Calculated results with some random noise added

## β-Ga2O3, complex of Be substituting for Ga and a Mg atom occupying a Ga site
approximate HSE06 results
binding energy (positive if they attract) (Fermi level at mid-gap): -0.19 eV

## HfZrO4 (Pc), first-neighbour pair formed by Y substituting for Zr and W at a site normally held by Hf, an ordered alloy
approximate HSE06 results
energy released by the reaction W_Hf(-2) + Y_Zr(-1) → W_Hf–Y_Zr(-3): -0.07 eV